Values estimated by a neural network for real and hypothetical materials (not first-principles results):

When Fm-3m NdS(100) on Pmn21 Cu2CdSiS4(110), fit 2 is calculated with ML-r2SCAN+rVV10, the interface dipole is -1.3 eV.
When the Na₂PtO₂(011)/lithium tantalate (112̄0) interface is calculated with ML-r2SCAN+rVV10, the interface dipole is -2.3 eV.